Surrogate-model predictions

Compound	Theory	Remark	W_sep [J/m^2]
film of Mo₂N (100) on Ag₅SbS₄ (010)	estimated r2SCAN+rVV10	this method failed a lab check: work of separation	2.28